Machine-learning estimates, not calculations

Calculations on C15 YNi$_{2}$ (100) covered by B2 VTc (111) with surrogate r2SCAN+rVV10 yield a work of separation of 3.93 J/m^2. Calculations on Fm-3m Ni(111) on I4/mcm Ta2Ni(101) with surrogate r2SCAN+rVV10 yield a work of separation of 4.81 J/m^2. With surrogate r2SCAN+rVV10, we obtain for NiAl(110) on Al2SiO5(001) (andalusite structure) (remark: this method failed a lab check: a work of adhesion's change between two substrates) a work of separation of 1.06 J/m^2. Calculations on cubic Na$_{2}$S (111) covered by tetragonal K$_{2}$PdCl$_{4}$ (100) with surrogate r2SCAN+rVV10 yield a work of separation of 0.46 J/m^2. Calculations on orthorhombic CaTiO$_{3}$ (010) covered by fcc Th (100) with surrogate r2SCAN+rVV10 (remark: this method failed a lab check: work of separation) yield a work of separation of 2.31 J/m^2. With surrogate r2SCAN+rVV10, we obtain for Td-WTe$_{2}$ (001) covered by β′-TaRu (101) a work of separation of 1.54 J/m^2. With surrogate r2SCAN+rVV10, we obtain for monoclinic Pd$_{7}$Se$_{2}$ (001) covered by orthorhombic Ir$_{3}$Si$_{4}$ (100) a work of separation of 3.69 J/m^2. With surrogate r2SCAN+rVV10, we obtain for B2 HoRh (110) covered by orthorhombic Pt$_{2}$Ge$_{3}$ (100) a work of separation of 3.06 J/m^2. Calculations on Ni (001) bonded to Ti-terminated Ti$_{2}$AlN (0001) with surrogate r2SCAN+rVV10 (remark: this method has passed no lab check, and failed one on pairs that react) yield a work of separation of 5.88 J/m^2. With surrogate r2SCAN+rVV10, we obtain for monoclinic Ni$_{5}$Ge$_{3}$ (100) covered by tetragonal CoGa$_{3}$ (100) a work of separation of 3.36 J/m^2. Calculations on Pm-3m BaMoO3(100) on P4/nmm NdOCl(001) with surrogate r2SCAN+rVV10 (remark: this method failed a lab check: work of separation) yield a work of separation of 0.93 J/m^2. Calculations on I4/mmm HfH2(101) on P63/mmc Ti(10-10) with surrogate r2SCAN+rVV10 yield a work of separation of 3.4 J/m^2. With surrogate r2SCAN+rVV10, we obtain for P-3m1 Ag2F(10-10) on I4/mmm TaNi2(001) a work of separation of 2.59 J/m^2. With surrogate r2SCAN+rVV10, we obtain for hexagonal YB$_{2}$ (10$\bar{1}$1) covered by orthorhombic Nb$_{2}$C (100) a work of separation of 3.75 J/m^2. With surrogate r2SCAN+rVV10, we obtain for CuAu (101) bonded to Sr-terminated SrHfO$_{3}$ (010) (remark: this method failed a lab check: a work of adhesion's change between two substrates) a work of separation of 0.95 J/m^2. Calculations on cubic LiCl (100) covered by CsCl-type YbIn (100) with surrogate r2SCAN+rVV10 (remark: this method failed a lab check: work of separation) yield a work of separation of 0.58 J/m^2.